{"formula": "Li in Ti at 400 K", "xc": "ML-DFT (r2SCAN)", "free energy of grain boundary segregation [eV]": -0.16}
{"formula": "HfCo2", "sg": "Cmcm", "case": "(110) surface", "xc": "ML-DFT (r2SCAN)", "vacuum work function [eV]": 3.94}
{"formula": "Si0.37Li0.25B0.21Al0.17O1.435 glass", "xc": "ML-DFT (r2SCAN)", "remark": "a learned potential made the glass", "static k value": 5.34}
{"formula": "PdGa4Al", "sg": "I4/mcm", "xc": "ML-DFT (r2SCAN)", "rigidity modulus [GPa]": 36.8}